Surrogate-model predictions

Task: estimate the ML-predicted r2SCAN+rVV10 result for Pm-3m Sc3InN(110) on Pm-3m TmIn3(100).
Answer: ideal work of separation (W_sep) 2.14 J m-2